Task: estimate the ML-HSE06 result for MgInBO4 (Pnma).
Answer: predicted energy band gap 4.94 eV

Task: estimate the ML-r2SCAN+rVV10 result for Hg(PF6)Cl (C2).
Answer: hole effective mass mp* 5.9 m_0

Q: What does ML-r2SCAN give for the (111) face of Sm2Hf3ZrO11 (Ia-3)?
A: The surface energy σ is 1.09 J/m2.

Q: What does ML-r2SCAN give for the (10-11) face of Rh8Ga (R-3)?
A: The vacuum work function is 4.74 eV.

Q: What does ML-HSE06 with spin–orbit coupling give for the junction between InAlP (31.25% In) and GaAsP (18.75% P), pseudomorphic on AlAs0.75P0.25(001) (remark: this method failed a lab check)?
A: The Ec(GaAs0.8125P0.1875) - Ec(In0.3125Al0.6875P) is 0.15 eV.

Task: estimate the ML-r2SCAN result for an amorphous SiO2/HfO2 gate stack with 50% B–50% Eu oxide dipole layer (remark: a learned potential made the glass; this method failed a lab check; the HfO2 is largely crystalline).
Answer: gate threshold voltage shift -0.340 V

Q: What does ML-r2SCAN+rVV10 with HSE06 band edges give for a film of Pt (111) (Fm-3m) on Ta3N5 (001) (Cmcm) (remark: this method failed a lab check)?
A: The barrier height ΦBn is 0.85 eV.

Q: What does ML-r2SCAN give for Y2ScZrO5N (P-6m2)?
A: The predicted energy band gap is 2.29 eV.

Q: What does ML-r2SCAN+rVV10 with HSE06 band edges give for Mg on Be's site in BeCl2 (Ibam) (in the growth that favours it most) (remark: further charges may be stable)?
A: The defect formation energy at mid-gap is 0.85 eV.

Q: What does ML-r2SCAN give for LaTaO4 (Pbca)?
A: The total (electronic + ionic) dielectric constant is 48.0.

Task: estimate the ML-r2SCAN with HSE06 band edges result for indium substituting for cadmium in Cd4ZnS5 (R3m) (optimal growth conditions for forming the defect) (remark: further charges may be stable).
Answer: defect formation energy at mid-gap -0.60 eV

Task: estimate the ML-r2SCAN+rVV10 with HSE06 band edges result for P-4m2 InGaSb2(100) [zincblende (110)] on P42/mnm ZnF2(100).
Answer: Ev(InGaSb2) - Ev(ZnF2) 5.06 eV

Task: estimate the ML-r2SCAN result for Na4SnS3 (Cc).
Answer: hole effective mass mp* 1.85 m_0

Task: estimate the ML-r2SCAN+rVV10 with HSE06 band edges result for I4/mmm Sr4P2O(110) on Pm-3m BaZrO3(100).
Answer: Ev(Sr4P2O) - Ev(BaZrO3) 3.08 eV

Task: estimate the ML-r2SCAN result for amorphous La34Si26Hf21Al19 oxide (remark: a learned potential made the glass).
Answer: static dielectric constant 14.5

Q: What does ML-HSE06 give for Al0.51La0.42Y0.07OxNy glass (N/(N+O) = 0.23) (remark: a learned potential made the glass)?
A: The predicted electronic band gap taking tail states into account is 3.83 eV.

Task: estimate the ML-r2SCAN with hybrid band edges result for the interface between Nb0.7Mg0.3O2.05 and Ge (remark: a learned potential made the glass; this method failed a lab check).
Answer: ΔEc (Nb0.7Mg0.3O2.05 minus Ge) 1.48 eV

Q: What does ML-HSE06 with spin–orbit coupling give for MgS0.4375Se0.4375Te0.125/GaAs0.0625Sb0.9375 on In0.375Al0.625As(001) (remark: this method failed a lab check)?
A: The Ev(MgS0.4375Se0.4375Te0.125) - Ev(GaAs0.0625Sb0.9375) is -2.30 eV.

Q: What does ML-r2SCAN give for Pt9ZnN17 (I-4m2)?
A: The predicted energy band gap is 0.00 eV.

Q: What does ML-r2SCAN+rVV10 give for 1L BiOI supported on Sn (100)?
A: The work of separation without relaxation is 0.30 J/m2.

Task: estimate the ML-r2SCAN result for the Al(Au) alloy at 400 K.
Answer: ΔG_seg (bulk → GB) -0.47 eV

Task: estimate the ML-r2SCAN result for SrMn2Be9 (Pmm2).
Answer: shear modulus μ 75 GPa

Task: estimate the ML-r2SCAN+rVV10 with HSE06 band edges result for Pm-3m NiAl(111) on R-3m CdCl2(0001) (remark: this method failed a lab check).
Answer: barrier height ΦBn 0.18 eV

Q: What does ML-r2SCAN give for ScCa3Pt4 (Pmma)?
A: The plasma energy is 4.63 eV.

Task: estimate the ML-r2SCAN+rVV10 result for C10H4Cl2P2S (P-1).
Answer: hole effective mass mp* 4.9 m_0

Task: estimate the ML-r2SCAN with HSE06 band edges result for a missing nitrogen atom in Mg3AlN3 (P4/mmm) (remark: further charges may be stable).
Answer: donor level (1+/0) above Ev 1.56 eV

Task: estimate the ML-r2SCAN+rVV10 with HSE06 band edges result for Immm Li2PdO2(001) on Fm-3m PbSe(100).
Answer: Ev(Li2PdO2) - Ev(PbSe) -1.05 eV

Task: estimate the ML-HSE06 with spin–orbit coupling result for the junction between In0.3125Al0.6875As0.25P0.75 and AlGaAs (62.5% Al), pseudomorphic on In0.1875Ga0.8125As(110) (remark: this method failed a lab check).
Answer: Ev(In0.3125Al0.6875As0.25P0.75) - Ev(Al0.625Ga0.375As) -0.33 eV

Q: What does an ML model of a dielectric-dependent hybrid with spin–orbit coupling give for the junction between Sr0.5Pb0.5ZrO3 and SrSnO3, pseudomorphic on LaLuO3(001) (remark: this method failed a lab check)?
A: The Ec(SrSnO3) - Ec(Sr0.5Pb0.5ZrO3) is -1.81 eV.

Task: estimate the ML-r2SCAN result for RaCaAlF7 (P2/c) (at 300 kelvin).
Answer: isotopically pure κph 1.36 W m-1 K-1

Task: estimate the ML-r2SCAN+rVV10 result for Rb2AgSrCl5 (C2221).
Answer: CBM effective mass 0.49 m_0

Q: What does ML-r2SCAN+rVV10 with HSE06 band edges give for the KNO3 (11-20) (R3m)/Na2S (111) (Fm-3m) heterojunction?
A: The Ev(KNO3) - Ev(Na2S) is -2.86 eV.